ML-r2SCAN with HSE06's shift predicts that a-Si$_{0.52}$Al$_{0.34}$B$_{0.14}$O$_{1.509}$N$_{0.168}$ (remark: a learned potential made the glass; this method failed a lab check) has an estimated optical band gap E$_{g}$ from the Tauc plot of 6.18 eV.

ML-r2SCAN with HSE06's shift gives a-(SiO$_{2}$)$_{0.813}$(La$_{2}$O$_{3}$)$_{0.07}$(BaO)$_{0.118}$ (remark: a learned potential made the glass; this method failed a lab check) an estimated optical band gap E$_{g}$ from the Tauc plot of 6.53 eV.